{"compound": "HfN/4H-SiC (0001) Schottky contact", "method": "ML-r2SCAN with HSE06 band edges", "remark": "this method failed a lab check", "Schottky barrier Φn [eV]": 1.44}
{"compound": "RuB2/CdS (0001) Schottky contact", "method": "ML-r2SCAN with HSE06 band edges", "remark": "this method failed a lab check", "Schottky barrier Φn [eV]": 0.02}
{"compound": "Nb3Te/BP (001) Schottky contact", "method": "ML-r2SCAN with HSE06 band edges", "remark": "this method failed a lab check", "Schottky barrier Φn [eV]": 1.08}
{"compound": "Pt7Cu/InP (001) Schottky contact", "method": "ML-r2SCAN with HSE06 band edges", "remark": "this method failed a lab check", "Schottky barrier Φn [eV]": 0.40}
{"compound": "TiZn3/AlGaN2 (000-1) Schottky contact", "method": "ML-r2SCAN with HSE06 band edges", "remark": "this method failed a lab check", "Schottky barrier Φn [eV]": 1.90}
{"compound": "ZrSi2/ZnO (000-1) Schottky contact", "method": "ML-r2SCAN with HSE06 band edges", "remark": "this method failed a lab check", "Schottky barrier Φn [eV]": 0.25}
{"compound": "PdSn4/CdTe (110) Schottky contact", "method": "ML-r2SCAN with HSE06 band edges", "remark": "this method failed a lab check", "Schottky barrier Φn [eV]": 0.31}
{"compound": "MgPd/Si (110) Schottky contact", "method": "ML-r2SCAN with HSE06 band edges", "remark": "this method failed a lab check", "Schottky barrier Φn [eV]": 0.56}
{"compound": "Pt2Ga3/ZnSe (110) Schottky contact", "method": "ML-r2SCAN with HSE06 band edges", "remark": "this method failed a lab check", "Schottky barrier Φn [eV]": 1.02}
{"compound": "HfMo2/Ge (111) Schottky contact", "method": "ML-r2SCAN with HSE06 band edges", "remark": "this method failed a lab check", "Schottky barrier Φn [eV]": 0.47}
{"compound": "RuAl on AlGaN2(000-1)", "method": "ML-r2SCAN with HSE06 band edges", "remark": "this method failed a lab check", "Schottky barrier Φn [eV]": 2.10}
{"compound": "Pt3Zn/SiGe (001) Schottky contact", "method": "ML-r2SCAN with HSE06 band edges", "remark": "this method failed a lab check", "Schottky barrier Φn [eV]": 0.82}
{"compound": "HfSn on ZnO(0001)", "method": "ML-r2SCAN with HSE06 band edges", "remark": "this method failed a lab check", "Schottky barrier Φn [eV]": -0.78}
{"compound": "Ca5Au2/4H-SiC (000-1) Schottky contact", "method": "ML-r2SCAN with HSE06 band edges", "remark": "this method failed a lab check", "Schottky barrier Φn [eV]": 2.19}
{"compound": "VP4 on Si(110)", "method": "ML-r2SCAN with HSE06 band edges", "remark": "this method failed a lab check", "Schottky barrier Φn [eV]": 0.36}
{"compound": "PdCu3/BAs (110) Schottky contact", "method": "ML-r2SCAN with HSE06 band edges", "remark": "this method failed a lab check", "Schottky barrier Φn [eV]": 1.44}
{"compound": "SrVO3/AlGaN2 (10-10) Schottky contact", "method": "ML-r2SCAN with HSE06 band edges", "remark": "this method failed a lab check", "Schottky barrier Φn [eV]": 2.05}
{"compound": "PtSn on AlN(000-1)", "method": "ML-r2SCAN with HSE06 band edges", "remark": "this method failed a lab check", "Schottky barrier Φn [eV]": 3.25}
{"compound": "Ca2N/Si (110) Schottky contact", "method": "ML-r2SCAN with HSE06 band edges", "remark": "this method failed a lab check", "Schottky barrier Φn [eV]": 0.57}
{"compound": "NbNi3 on α-Ga2O3(0001)", "method": "ML-r2SCAN with HSE06 band edges", "remark": "this method failed a lab check", "Schottky barrier Φn [eV]": 0.72}
{"compound": "NbGa3/α-Ga2O3 (0001) Schottky contact", "method": "ML-r2SCAN with HSE06 band edges", "remark": "this method failed a lab check", "Schottky barrier Φn [eV]": 0.96}
{"compound": "TiAl/α-Ga2O3 (11-20) Schottky contact", "method": "ML-r2SCAN with HSE06 band edges", "remark": "this method failed a lab check", "Schottky barrier Φn [eV]": 0.09}
{"compound": "PtGa2/InGaP2 (110) Schottky contact", "method": "ML-r2SCAN with HSE06 band edges", "remark": "this method failed a lab check", "Schottky barrier Φn [eV]": 0.97}
{"compound": "ScIn3 on Ge(110)", "method": "ML-r2SCAN with HSE06 band edges", "remark": "this method failed a lab check", "Schottky barrier Φn [eV]": 0.45}